ML-r²SCAN+U+rVV10 predicts that tetragonal ordered Mo0.5W0.5Pt5O15 (I-4, #82) has a bulk modulus of 127 GPa.